Properties predicted by machine learning for possibly hypothetical materials

Q: What does ML-r2SCAN give for the neutral point defect V_{Zn} in Ca3LaMg8ZnCu3 (Pm) (Zn-rich)?
A: The formation energy is 0.91 eV.

Task: estimate the ML-r²SCAN with HSE06's shift result for amorphous Si55P45 oxide (remark: a learned potential made the glass; this method failed a lab check).
Answer: estimated Tauc gap 7.67 eV